| Compound | Method | Work of adhesion W_adh for rigid separation [J/m2] |
|---|---|---|
| monolayer Bi2Se3/Y(0001) interface | ML-r²SCAN+rVV10 | 5.3 |
| monolayer PtSe2/Re(0001) interface | ML-r²SCAN+rVV10 | 1.7 |
| monolayer SnSe/AuIn2(111) interface | ML-r²SCAN+rVV10 | 0.6 |
| monolayer MoTe2/1T-TaS2 interface | ML-r²SCAN+rVV10 | 0.3 |
| monolayer α-In2Se3 (tetrahedral In down) on TiC(100) | ML-r²SCAN+rVV10 | 0.3 |
| monolayer BiOCl/Fe(110) interface | ML-r²SCAN+rVV10 | 0.6 |
| monolayer PdSe2/PdBi2 interface | ML-r²SCAN+rVV10 | 0.4 |
| monolayer BiOBr/Cu(110) interface | ML-r²SCAN+rVV10 | 0.5 |
| monolayer GeS/Ag(111) interface | ML-r²SCAN+rVV10 | 0.8 |
| monolayer MoSSe (Se side down)/TiS2 interface | ML-r²SCAN+rVV10 | 0.3 |
| monolayer SnSe2/Mg(10-10) interface | ML-r²SCAN+rVV10 | 5.9 |
| monolayer ZrS2/Ti3C2Cl2 interface | ML-r²SCAN+rVV10 | 0.2 |